Estimates, from a fitted model

# ML-estimated lattice constant [Angstrom]; ML-estimated total thermal conductivity [W/m·K]; ML-estimated volume per atom [Å^3]
Ba0.97Ca0.03YFeCuO4.95 (#99) is 3.87, 4.27, 12.76
CrMo4Se8 (F-43m) is 7.8, 3.68, 19.56
BPb2S3F (P63/m) is 8.3, 0.85, 21.8
Ce3SbBr3O6 (#176) is 8.4, 1.87, 18.25
Sr3ZnN2O (P4/mmm) is 3.89, 2.37, 18.57
DyNiAs (dysprosium nickel arsenide) (#216) is 5.44, 4.59, 18.19
HgGe(BO3)2 (#148) is 4.75, 5.3, 10.02
DyNi10Ge2 (dysprosium nickel germanide) (#129) is 6.8, 12.7, 12.37
CsZnTaF6 (cesium zinc tantalum fluoride) (#227) is 9.0, 0.96, 17.05
Rb2TiF6 (rubidium titanium fluoride) (#189) is 6.9, 1.57, 16.32
Ba3IrN3 (barium iridium nitride) (#176) is 8.7, 1.65, 22.9
Sc2ZnS3Se (#227) is 10.6, 2.77, 21.2
TaFe1.61V0.39 intermetallic (#194) is 4.79, 6.9, 13.46
Sc0.9Zr0.1Al3 (Pm-3m) is 4.05, 66, 17.32
TiTeS (#164) is 3.58, 4.37, 22.9
Sr3AsI3 (Pm-3m) is 6.17, 1.28, 39.1